Estimates from a network trained on simulations for known or invented materials (not simulated directly).

When Os(0001) on a CaWO4(112) substrate is calculated with ML-r2SCAN+rVV10 (remark: this method failed a lab check), the interface separation energy is 0.91 J/m^2.

We ran ML-r2SCAN on a learned potential's paths on Ag vacancy hopping in Ag (No. 194) (path: the easiest) and found that its activation energy for migration is 0.51 eV.

When RaMg2Ga2N4 (Cm) is calculated with ML-HSE06, the static dielectric constant ε_0 is 16.3.

When Mo4O11 (No. 9) is calculated with ML-r2SCAN+U, the predicted bandgap is 0.72 eV.

We ran ML-r2SCAN+rVV10 with HSE06 band edges on Pnma TiSi(001) on F-43m CdSe(110) (remark: this method failed a lab check) and found that its electron injection barrier is -0.20 eV.

We ran ML-r2SCAN on PrSeF (P-6m2) (at 300 K) and found that its isotopically pure κ_ph is 7.8 W m⁻¹ K⁻¹.

We ran ML-r2SCAN+rVV10 on Mg(0001) on a TaN-terminated Ta2N(10−11) substrate (remark: this method failed a lab check) and found that its interface separation energy is 1.93 J/m^2.

When the (10-12) face of B6CoReRu (No. 164) is calculated with ML-r2SCAN, the workfunction is 5.08 eV.

When H2PdRb6 (No. 139) is calculated with ML-r2SCAN+rVV10, the bulk modulus K is 8.0 GPa.

When PbHg7Zn8Se8S8 (P1) is calculated with ML-G0W0 with spin-orbit coupling, the predicted bandgap is 1.02 eV.

We ran ML-HSE06 with spin–orbit coupling on the GaAs1−xSbx (x = 0.625)/InxAl1−xAs (x = 0.5) heterojunction on a (001) In0.75Ga0.25As0.9375Sb0.0625 substrate (remark: this method failed a lab check) and found that its conduction-band edge of the second layer above that of the first layer is 0.04 eV.

When the (131) face of BeBr3Rb (No. 12) is calculated with an ML model of the study of adsorption in HSE06+D4 (starting from r2SCAN+rVV10's structures), the ΔE_ads(CO) at the HSE06-D4 level is -0.24 eV.

When MgW7 (No. 123) is calculated with ML-r2SCAN, the plasma frequency ω_p is 4.52 eV.

We ran ML-r2SCAN on Co and W on each other's sites in WCoP (Pnma) (charge: 0) and found that its energy required to interchange two atoms on nearby lattice sites is 2.01 eV.

We ran ML-r2SCAN and PBEsol+U on Mn2SnSe4 (Pnma) and found that its static dielectric constant ε_0 is 16.2.

When the (001) face of CaCuMnTe3 (No. 10) is calculated with ML-r2SCAN+rVV10, the surface energy is 0.36 J/m^2.

We ran ML-r2SCAN on BaBiO3 (No. 14) and found that its static dielectric constant ε_0 is 37.3.

When Ag2TeO2 (Pc) is calculated with ML-r2SCAN+rVV10, the bulk modulus K is 48.8 GPa.

When F-doped Ti at 600 K is calculated with ML-r2SCAN, the grain boundary segregation free energy is -0.17 eV.

We ran ML-r2SCAN with HSE06 band edges on a Ga-on-N antisite (Ga(N)) in GaN3Y2 (No. 15) (remark: further charges may be stable) and found that its (0/−) charge transition level above the VBM is 1.98 eV.

We ran ML-r2SCAN with HSE06's shift on Se64Si36 glass (remark: a learned potential made the glass; this method failed a lab check) and found that its predicted Tauc gap is 2.59 eV.

When Sb39Se31Te19Zn11 glass is calculated with ML-r2SCAN (remark: a learned potential made the glass), the dielectric constant κ (static) is 32.7.

When the (100) face of Hf5In15P16 (No. 8) is calculated with ML-r2SCAN+rVV10, the surface energy is 0.66 J/m^2.

When O8Re2Zn (No. 164) is calculated with ML-r2SCAN, the predicted bandgap is 4.54 eV.

We ran ML-r2SCAN+rVV10 with HSE06 band edges on W(110) on a corundum-structured Ga2O3(11−20) substrate and found that its electron injection barrier is 0.45 eV.

When the (102) face of CdS2Zn (No. 122) is calculated with ML-r2SCAN, the ionisation energy is 6.30 eV.

When the (103) face of CrO25Si11 (No. 2) (from the bulk band edges) is calculated with ML-r2SCAN+U, the ionisation energy is 7.98 eV.

When amorphous Nd2Ti2O7 on 4H-SiC is calculated with ML-r2SCAN with hybrid band edges (remark: a learned potential made the glass; this method failed a lab check; 4f levels left out), the conduction band offset (insulator relative to the semiconductor) is -0.11 eV.

When monolayer MoSi2N4 on Ir(110) is calculated with ML-r2SCAN+rVV10 with HSE06 band edges (remark: this method failed a lab check), the electron injection barrier is 0.28 eV.

We ran ML-HSEsol on NaTaO3 (Pm-3m) (remark: without LO-TO splitting) and found that its top zone-centre optical mode is 621 cm-1.

When BiLa2LuO6 (No. 164) is calculated with ML-r2SCAN, the conduction-band effective mass is 1.07 m_e.

We ran ML-HSE06 on Cu7Nb3O18Ta2V (No. 12) and found that its clamped-ion dielectric permittivity ε(∞) is 5.16.